| Crystal | Symmetry | Case | Theory | Remark | Result |
|---|---|---|---|---|---|
| tetragonal Ta9V4RuRh4 | P4/mmm | - | ML-r2SCAN meta-GGA | - | total magnetic moment per atom 0.001 μ_B/atom |
| tetragonal Ni3GeAg4 | P4/mmm | - | ML-r2SCAN meta-GGA | - | stiffness matrix element C11 187 GPa |
| orthorhombic PdSb2 | Pnnm | - | ML-r2SCAN meta-GGA | - | stiffness matrix element C11 133 GPa |
| trigonal LaNb3Fe8 | P3m1 | - | ML-r2SCAN meta-GGA | - | spin polarization of the density of states at the Fermi level 13 % |
| NbGa3 on an AlAs (001) substrate | - | - | ML-r2SCAN with HSE06 band edges | this method failed a lab check | φBp 1.22 eV |
| monoclinic SnSc4O12 | C2 | neutral vacancy on the O sublattice, O-rich regime | ML-r2SCAN meta-GGA | - | E_f (unrelaxed) 1.37 eV |
| orthorhombic PtVTe5 | Cmcm | - | ML-r2SCAN+rVV10 | - | optical dielectric constant (real part, 633 nm) 4.7 |
| monoclinic VSbF5 | C2/c | 300 K | ML-r2SCAN+U | - | lattice thermal conductivity at a crystallite size of 100 nm 1.62 W/m-K |
| rhombohedral Ca4AuBi2 | R-3m | - | ML-r2SCAN meta-GGA | - | absorptive part of the interband relative permittivity at 1 eV 9.6 |
| monoclinic La2TiIn2SnRh3 | Pm | - | ML-r2SCAN meta-GGA | - | reflectivity at the dip wavelength 47.8 % |
| La2Pt2Zn | Immm | - | ML-r2SCAN meta-GGA | - | absorptive part of the interband relative permittivity at 1.25 eV 25.6 |
| SrYInO4 | P21/c | - | ML-r2SCAN meta-GGA | - | bulk modulus divided by modulus of rigidity 2.14 |
| tetragonal K2PaF6 | P42/mnm | - | ML-r2SCAN shifted to the HSE06 gap | - | predicted blueshift of the absorption onset from the bandgap 2.412 eV |
| monoclinic Zn2Co3Ru3 | C2/m | - | ML-r2SCAN meta-GGA | - | stiffness matrix element C13 131 GPa |
| triclinic Zr3Cr8Al | P1 | - | ML-r2SCAN meta-GGA | - | maximum Drude plasma frequency 1.55 eV |
| cubic ZrPd4Ag | F-43m | - | ML-r2SCAN meta-GGA | - | absorptive part of the interband relative permittivity at 1 eV 44.5 |